formula, space group, case, method, remark, result
Cl1 Nb1 O8 Se2 Zr2, "P2_1, monoclinic", Cl-on-O antisite defect (Cl_O), ML-DD-RSH-CAM, further charges may be stable, transition level above valence band (0/-1) 3.56 eV
Se5 Sn4, "Pmmm, orthorhombic", -, ML-r2SCAN, -, plasma frequency 3.19 eV
Ga29 Mg1 Pt5 Ru7 Sr7, "Cmcm, orthorhombic", -, ML-r2SCAN, -, shear modulus 56 GPa
interface of HgxZn1−xSe (x = 0.1875) with Al0.5Ga0.5As0.625Sb0.375 grown on MgS(110), -, -, ML-HSE06 + spin-orbit coupling, this method failed a lab check, electron barrier from the first layer into the second 0.53 eV
NiAsS3F, R-3, -, ML-r2SCAN+rVV10, -, shear modulus 17.9 GPa
(001)-oriented As2 Co1 Fe1 surface, "P-1, triclinic", -, ML-r2SCAN+D4, -, work function 5.01 eV
monolayer MoSi2N4 in contact with Rh(100), -, -, ML-r2SCAN+rVV10 with HSE06 band edges, this method failed a lab check, electron barrier 0.40 eV
(131)-oriented Sc4 Se3 Zn1 surface, "Cmmm, orthorhombic", -, ML-r2SCAN, -, surface energy 0.71 J/m²
(211)-oriented Ca2 S1 Se1 surface, "I-42d, tetragonal", -, ML-r2SCAN, -, ionization potential 4.95 eV
Co10CSi9Mg20, P1, -, ML-r2SCAN, -, bulk modulus 87 GPa
NaHF2(01-12) contacted by Ru(0001), -, -, ML-r2SCAN+rVV10 with HSE06 band edges, this method failed a lab check, electron barrier 3.35 eV
In0.625Al0.1875Ga0.1875Sb/In0.625Al0.375Sb on InSb(110), -, -, ML-HSE06 + spin-orbit coupling, this method failed a lab check, electron barrier from the first layer into the second 0.25 eV